ML-HSE06 gives a (001) slab of thortveitite-type indium pyrosilicate (from the bulk band edges) an ionization energy of 9.20 eV.
ML-r2SCAN+rVV10 with HSE06 band edges predicts that a film of rhombohedral Sb(01-15) on rhombohedral Ge4As2Te7(0001) (remark: this method failed a lab check) has an electron barrier of 0.04 eV.
ML-r2SCAN gives Ca4Ge3O10 (Pbca, No. 61) (at 300 K) an isotopically pure lattice thermal conductivity of 2.17 W/(m K).
ML-RPBE predicts that a (10-12) slab of Sr6PtZn (P-31c, No. 163) has an adsorption energy of O by RPBE of -2.36 eV.
ML-r2SCAN predicts that C and Sc on each other's sites in Sc4Zr5C8 (P-1) (charge: 0) has an energy to exchange two nearby atoms of 8.51 eV.
ML-HSE06 with spin–orbit coupling predicts that In0.625Al0.375As0.6875Sb0.3125/In0.375Al0.5625Ga0.0625As0.75P0.25, coherently strained to (001)-oriented InAs0.8125Sb0.1875 (remark: this method failed a lab check) has an electron barrier from the first layer into the second of 0.18 eV.
ML-r2SCAN predicts that CeThO4 (R-3m, No. 166) has a predicted band gap of 2.34 eV.
ML-r2SCAN+rVV10 with HSE06 band edges predicts that Li(110) on LiAlO2(100) (γ-LiAlO2 structure) has an electron barrier of 1.03 eV.